Within ML-HSE06 on a learned potential's paths, Be migration by the vacancy mechanism in BaBe4TeS4 (P-43m) (charge: 2, path: the easiest) is found to have a migration energy of 1.20 eV.